A fitted model's guesses for real and hypothetical materials (not calculations)

With ML-r²SCAN, we obtain for glassy Ta₁₄.₅Ti₁₂.₁Si₄.₃O₆₉.₁ (remark: a learned potential made the glass) a ΔE_form of -2.85 eV/atom.

Calculations on melt-quenched amorphous gallium-germanium-antimony (62 at.% Ga, 19 at.% Ge and 19 at.% Sb) with ML-r²SCAN+D3 (remark: a learned potential made the glass) yield a ΔE_form of -0.26 eV/atom.